Estimated by a model fitted to DFT

formula & theory & remark & result \\
\hline
P41212 Ti5Si4(100) on P63/mmc ScAl3C3(0001) & estimated r2SCAN+rVV10 & this method failed a lab check: work of separation & work per unit area to separate the interface into two free surfaces 3.1 J m-2 \\
BN(110) (zinc blende type) with a Fe(110) overlayer & estimated r2SCAN+rVV10 & this method failed its lab check & reversible work per unit area to separate the interface into two free surfaces 2.5 J m-2 \\